Machine-learning estimates for possibly hypothetical materials:

Cd1 Hf1 Na2 Te4 (space group Pc) by ML-r2SCAN shifted to the HSE06 gap + spin-orbit coupling -> direct absorption at 589 nm 0.3 per μm